Estimates, from a fitted model

# ML-estimated bandgap [eV]; ML-estimated zero-frequency dielectric constant
AgGaSi0.02Ge0.98Se4 | 2.03 10.5
Li2.1Ag0.9PSe4 | 2.22 8.9
Mn0.3Zn0.7GeN2 | 2.82 10.7
Li2SiPbS4 | 2.65 29.2
CsPSe2 | 2.05 8.8
Li3IO (space group Pm-3m) | 4.92 11.9
Eu0.9Pb0.1Na2GeS4 (space group #40) | 2.47 10.5
Fe0.85Mn0.15NiO2 | 2.64 14.3
Cu0.4Ba0.6TeMo2O9 (space group #4) | 2.27 15.2
AsH4PCl6 | 4.26 5.4
Mo0.75W0.25S2 (space group #160) | 1.99 12.3
CaAl4Te7 | 2.21 12.4
TbB66 | 0.86 11.2
Zn0.64Cr2.36O4 (space group #141) | 2.98 10.5
Rb2Re3Se6 | 0.70 11.8
In10Fe3Te16Se2 | 0.90 13.9
HoRhO3 | 1.84 14.4
Ba2NaCu3Te5 | 0.33 17.1
Yb3EuSi3O12 | 3.96 11.5
potassium gallium disulfide | 3.65 8.5
Y0.9Sc0.1N0.94 | 1.62 70
Ba3Se3IO8 | 4.02 9.6
Ag2Cu0.92Zn0.08TaTe4 | 1.53 8.5
Al2Se2.97Te0.03 | 3.11 8.7
SrLaCuS1.2Se1.8 | 2.17 14.2
CdSn2Se3 | 0.85 50
GaAgSnS4 | 2.35 9.4
Lu0.7B0.3CuO3 | 1.65 13.7
Tl2Hg0.95Mg0.05SnSe4 | 1.12 29.3
VAgI1.92Cl0.08O8 | 2.22 15.4
Ti0.5Si0.5O2 | 4.21 11.9
Cd2GeS4 | 2.67 9.6